1. Mg2Ti4Ga2Sn5O21 in P-1: ML-r2SCAN mean linear thermal expansion at 300 K 6.4 ppm/K
2. aluminum gallium phosphide (Al<sub>7</sub>GaP<sub>8</sub>) in Pmmn, No. 59, tellurium substituting for phosphorus: ML-r2SCAN+rVV10 with HSE06 band edges (remark: further charges may be stable) transition level above valence band (+1/0) 2.11 eV
3. film of BaSrTi<sub>2</sub>O<sub>6</sub>(100) [I4mm] [perovskite (110)] on LaOBr(001) [P4/nmm]: ML-r2SCAN+rVV10 (remark: this method failed a lab check) work of separation 0.54 J/m²
4. strontium orthogermanate (Sr<sub>2</sub>GeO<sub>4</sub>) in I4/mmm, No. 139, nitrogen substituting for oxygen: ML-r2SCAN with HSE06 band edges (remark: further charges may be stable) transition level above valence band (0/-1) 2.20 eV
5. Sc2CoSn8 in P4/mmm, Sn migration by the interstitial mechanism, path: the easiest: ML-r2SCAN on a learned potential's paths migration barrier 0.28 eV
6. PbSnTe2 in R-3m, (10-11) surface: ML-r2SCAN surface energy 0.26 J/m2
7. tantalum ruthenium tin germanide (Ta<sub>2</sub>Ru<sub>4</sub>SnGe) in I4<sub>1</sub>/amd, No. 141: ML-r2SCAN plasma frequency 2.74 eV
8. Bi<sub>2</sub>Se<sub>2</sub>S in R3m, No. 160, hydrogen interstitial defect: ML-DD-RSH-CAM (remark: further charges may be stable) transition level above valence band (+1/0) 1.03 eV
9. amorphous Al<sub>0.73</sub>Si<sub>0.27</sub>O<sub>1.251</sub>N<sub>0.256</sub>: ML-r2SCAN (remark: a learned potential made the glass) static dielectric constant 7.9
10. Li<sub>6</sub>(PO<sub>4</sub>)<sub>2</sub>·H<sub>2</sub>O in C2/c, No. 15: ML-r2SCAN electronic permittivity 2.31
11. monolayer ZrS3 on AuIn2(111): ML-r2SCAN+rVV10 unrelaxed work of separation 0.45 J/m²
12. Ti<sub>3</sub>AlC(100) [Pm-3m]/LiOH(001) [P4/nmm] contact: ML-r2SCAN+rVV10 with HSE06 band edges (remark: this method failed a lab check) electron barrier 1.23 eV
13. strontium lithium zinc arsenide (Sr<sub>3</sub>Li<sub>3</sub>Zn<sub>6</sub>As<sub>7</sub>) in Pbca, No. 61, (010) slab: ML-r2SCAN ionization potential 3.72 eV
14. film of TiO<sub>2</sub>(100) [P4<sub>2</sub>/mnm] on Sc<sub>2</sub>Se<sub>3</sub>(001) [Fddd]: ML-r2SCAN+rVV10 (remark: this method failed a lab check) work of separation 0.65 J/m²
15. Co-Ni compound CoNi<sub>9</sub> in Cmc2<sub>1</sub>, No. 36, (010) slab: an ML model of the study of adsorption in HSE06+D4 (starting from r2SCAN's structures) adsorption energy of H by HSE06+D4 -0.75 eV
16. Cs<sub>3</sub>Cr<sub>2</sub>O<sub>8</sub>H (11-1) in C2/c, No. 15: ML-r2SCAN+U surface energy 0.20 J/m2
17. elemental bismuth (Bi) in R-3m, No. 166, isolated Co solute atom: ML-r2SCAN+rVV10 heat of solution from its element 2.28 eV
18. Ba<sub>5</sub>TeSe<sub>4</sub> (105) in Immm, No. 71, from the bulk band edges: ML-HSE06 ionization potential 4.77 eV
19. Sr2Cu5F14 in R3m, neutral Cu vacancy, Cu-rich: ML-r2SCAN formation energy 3.28 eV
20. amorphous Co<sub>74</sub>Si<sub>12</sub>B<sub>9</sub>P<sub>5</sub>: ML-r2SCAN (remark: a learned potential made the glass; the modulus is about 15% above a fully relaxed glass's) Young's modulus 172 GPa
21. copper cadmium tin telluride (Cu<sub>2</sub>CdSnTe<sub>4</sub>) in I-42m, No. 121, (001) slab, from the bulk band edges: ML-r2SCAN+rVV10 ionization potential 4.71 eV
22. Sc in P63/mmc, dilute Si solute: ML-r2SCAN+rVV10 heat of solution from its element -1.37 eV
23. Sc2Sn2Se7 in Pmmn: ML-r2SCAN shear modulus 15.0 GPa
24. magnesium tin selenide (Mg<sub>2</sub>SnSe<sub>4</sub>) in I-4, No. 82, selenium vacancy: ML-r2SCAN+rVV10 with HSE06 band edges (remark: further charges may be stable) transition level above valence band (+1/0) 0.65 eV
25. amorphous Al96Hf4 oxynitride with 39% N: ML-r2SCAN (remark: a learned potential made the glass) static dielectric constant 9.8
26. film of Cr<sub>2</sub>O<sub>3</sub>(01-12) [R-3c] on RuAl<sub>2</sub>(001) [Fddd]: ML-r2SCAN+rVV10 (remark: this method failed a lab check) work of separation 2.01 J/m²
27. Fm-3m TaN(100) on P21 HfZrO4(001) [ferroelectric hafnia (100)]: ML-r2SCAN+rVV10 with HSE06 band edges (remark: this method failed a lab check) electron barrier 1.18 eV
28. KErS2 in P63/mmc, K migration by the vacancy mechanism, charge: 1, path: the easiest: ML-HSE06 on a learned potential's paths migration barrier 0.66 eV
29. La2TiS5 in Pnma, (001) surface: ML-r2SCAN surface energy 0.58 J/m2
30. BaSi2O5 in Pnma, As on Si's site, in the growth that favours it most: ML-r2SCAN with HSE06 band edges (remark: further charges may be stable) formation energy with Fermi level in mid gap 1.43 eV
31. barium strontium sulfide (BaSr<sub>4</sub>S<sub>5</sub>) in C2/m, No. 12: ML-r2SCAN (remark: without LO-TO splitting) highest zone-center phonon 250 cm-1
32. Sr<sub>2</sub>LaMo<sub>3</sub>PbW<sub>2</sub> in R-3, No. 148: ML-r2SCAN plasma frequency 2.49 eV